| compound | space group | theory | mean sound velocity vm [km s⁻¹] |
|---|---|---|---|
| Pd5ZnAs | P4/mmm | ML-DFT (r2SCAN) | 2.6 |
| Zr2MgCuIr3Ge2 | Amm2 | ML-DFT (r2SCAN) | 2.9 |
| LiZn6Si2Ir2Pd7 | C2/m | ML-DFT (r2SCAN) | 2.6 |
| CsHo(CO3)2 | C2/c | ML-DFT (r2SCAN) | 2.6 |
| SrCa2Al2Si2 | Immm | ML-DFT (r2SCAN) | 4.3 |
| Ca2TaMnSiO8 | I4 | ML-r2SCAN+U | 4.1 |
| Y4Pd2PtAg | R-3m | ML-DFT (r2SCAN) | 2.3 |
| Ta7InGaPt3S12 | C2 | ML-r2SCAN+rVV10 | 2.4 |
| NaZrS2 | R-3m | ML-DFT (r2SCAN) | 3.7 |
| Nb3RhC2Sb2 | P3m1 | ML-DFT (r2SCAN) | 3.2 |
| Ru2SnSb3 | P-4m2 | ML-DFT (r2SCAN) | 3.0 |
| Ca7SnSb2As2P2 | P-1 | ML-r2SCAN+rVV10 | 3.0 |